README: all listed values are machine-learned estimates of what the stated method would give and should not be cited as calculations or measurements. Some random noise has been added.

If estimated HSE06 is used for interstitial nickel held at the N3V complex in diamond cubic silicon (Fd-3m), the resulting capture energy (drop in energy on adding one neutral interstitial to the neutral cluster) is 1.6 eV.
Estimated HSE06 binding energy (positive if they attract) (between neutral defects) for a complex of interstitial Al and Pt at the Si position in zinc blende SiGe (atomically ordered alloy): about 2.48 eV.
Estimated HSE06 complex binding energy for neutral pair from neutral constituents (energy released on pairing) for a pair made of substitutional Cr on the Si site and interstitial B in zinc-blende SiGe (F-43m, atomically ordered alloy): about 2.6 eV.
Q: What is the estimated HSE06 binding energy of the added interstitial for the dopant-decorated vacancy Sn4V in diamond cubic Si (Fd-3m) with one scandium atom in an interstitial position attached (remark: all defects neutral)? A: 1.27 eV.
The estimated r2SCAN value of the solute segregation energy (energy with the dopant at its preferred interface site less that with it in the semiconductor) for an extra hafnium atom between lattice sites at the Si(001) face beneath a layer of Y₃Au₂ (relaxed from COD 2018283) (remark: an idealized interface) is -3.05 eV.
Our estimated HSE06 estimate of the E_bind (positive if bound) for neutral pair from neutral constituents for a F interstitial defect paired with a S interstitial defect in wurtzite gallium nitride is 1.62 eV.
